## MgF₂(100) [P4₂/mnm]/Li₂PdO₂(011) [Immm] interface
ML-r2SCAN+rVV10 results
remark: this method failed a lab check
interface separation energy: 0.7 J/m²

## NaF(100) [Fm3̄m]/CrB₄(001) [Pnnm] interface
ML-r2SCAN+rVV10 results
remark: this method failed a lab check
interface separation energy: 0.6 J/m²